formula, space group, theory, elastic constant C66 [GPa]
Ba3CaFe2As4, "C2/m, No. 12", ML-r2SCAN, 26
CoVMnSi2, "I-4m2, No. 119", ML-r2SCAN, 145
MoSbO5, P1, ML-r²SCAN+rVV10, 73
Ba2Ge, "I4/mmm, No. 139", ML-r²SCAN+rVV10, 16
olivine-type Mg2GeS4, -, ML-r2SCAN, 29
MgVF7, P21/m, ML-r2SCAN, 20
La2RhGa2, "C2/m, No. 12", ML-r2SCAN, 22
Y6V3Fe5O21, "P1, No. 1", ML-r²SCAN+U, 82
BiIn16V15O64, P1, ML-r2SCAN, 39
K2TaNbO4, "Pmma, No. 51", ML-r²SCAN+rVV10, 91
NiCoTa2O7, "C2, No. 5", ML-r²SCAN+U, 50
BaCa3Mg2Bi14Ru2, P4/mmm, ML-r2SCAN, 22